# A fitted model's guesses for real and hypothetical materials (not simulated directly)

Formula; Space group; Functional; Bulk modulus B [GPa]
cubic CuIrHfMg; F-43m; ML-r²SCAN; 152
tetragonal V2Zn9Si3Pt2W; P-4m2; ML-r²SCAN; 147
BaCaCo2F8; P-1; ML-r2SCAN+U; 54
Ta3ZrZn2; P4/mmm; ML-r²SCAN; 154
Li6TeGeS8; F-43m; ML-r²SCAN; 34
orthorhombic Al2SrBa2Si2; Immm; ML-r²SCAN; 36
MnMgO3; R-3; ML-r2SCAN+U; 186
tetragonal Al4GaNiZr; P4/mmm; ML-r²SCAN; 118